Machine-learning estimates for known or invented materials (not first-principles results):

With ML-r2SCAN meta-GGA, we obtain for O$_{12}$S$_3$SnSr in R3c, no. 161 an effective mass of holes of 12.1 m0. With ML-r2SCAN+rVV10, we obtain for BrSSc in Pmmn, no. 59 an effective mass of holes of 0.69 m0. Calculations on CsK₂HoAgAsS₆ in I-4, no. 82 with ML-r2SCAN+rVV10 yield an effective mass of holes of 1.84 m0. Calculations on RaSe$_2$Zn in P3$_1$21, no. 152 with ML-r2SCAN meta-GGA yield an effective mass of holes of 1.19 m0. With ML-r2SCAN+U, we obtain for F$_8$MoSr$_2$ in C2/m, no. 12 an effective mass of holes of 18.6 m0. With ML-r2SCAN meta-GGA, we obtain for ordered Cs₀.₂₅Rb₀.₅Li₀.₂₅H in Cmcm, no. 63 an effective mass of holes of 2.35 m0. With ML-r2SCAN+rVV10, we obtain for Cl$_2$H$_9$S$_3$Si$_{10}$Zn in C222$_1$, no. 20 an effective mass of holes of 2.04 m0. Calculations on Ag$_3$O$_4$Ta in C2/c, no. 15 with ML-r2SCAN meta-GGA yield an effective mass of holes of 1.71 m0. With ML-r2SCAN meta-GGA, we obtain for Cu$_3$SeTe$_3$V in R3m, no. 160 an effective mass of holes of 0.47 m0. Calculations on Nd$_2$O$_7$Sn$_2$ in Fd-3m, no. 227 with ML-r2SCAN meta-GGA yield an effective mass of holes of 1.92 m0. With ML-r2SCAN meta-GGA, we obtain for O$_{31}$SrTi$_{15}$ in P1, no. 1 an effective mass of holes of 8.6 m0. Calculations on Cr$_3$O$_5$Tl in Cm, no. 8 with ML-r2SCAN+rVV10, without spin-orbit coupling, averaged at 300 K, over all directions yield a direction-averaged hole mass of 4.2 m0. With ML-r2SCAN meta-GGA, we obtain for Li$_4$O$_5$Te in P4$_2$/nmc, no. 137 an effective mass of holes of 3.4 m0. With ML-r2SCAN+rVV10, we obtain for Ga$_3$Ni$_2$Rb$_4$Se$_4$Te$_{10}$ in P2$_1$/c, no. 14 an effective mass of holes of 2.89 m0. Calculations on Ca$_4$S$_3$Te in Pmn2$_1$, no. 31 with ML-r2SCAN+rVV10 yield an effective mass of holes of 1.30 m0. Calculations on BaYCr3H8O13 in P21 with ML-r2SCAN+rVV10 yield an effective mass of holes of 24.9 m0. Calculations on C$_4$H$_6$MnO$_6$ in P2$_1$2$_1$2$_1$, no. 19 with ML-r2SCAN+rVV10 yield an effective mass of holes of 23.8 m0. With ML-r2SCAN+rVV10, averaged at 300 K, we obtain for MgS$_4$Tb$_2$ in Pnma, no. 62 a direction-averaged hole mass of 1.06 m0. With ML-r2SCAN+U, we obtain for N$_{24}$SbTi$_{15}$ in P1, no. 1 an effective mass of holes of 3.3 m0. With ML-r2SCAN+U, we obtain for Cr$_4$K$_4$NaO$_{22}$Pu$_3$ in C2/m, no. 12 an effective mass of holes of 13.1 m0. With ML-r2SCAN+rVV10, we obtain for BiNaSe$_3$Sr in P2$_1$/m, no. 11 an effective mass of holes of 1.21 m0. Calculations on F$_{10}$Ga$_6$O$_{10}$SnTl$_6$ in C2/m, no. 12 with ML-r2SCAN meta-GGA yield an effective mass of holes of 3.19 m0. With ML-r2SCAN+rVV10, we obtain for B$_3$La$_2$LuN$_6$ in P-1, no. 2 an effective mass of holes of 1.47 m0. With ML-r2SCAN meta-GGA, we obtain for CsHf2VWS2O8 in Pm an effective mass of holes of 1.82 m0.